Estimates for ideal, clean interfaces

{"compound": "orthorhombic Sc2Te3(001)/tetragonal Cu2S(101)", "method": "ML-predicted r²SCAN+rVV10", "work of separation [J/m²]": 0.6}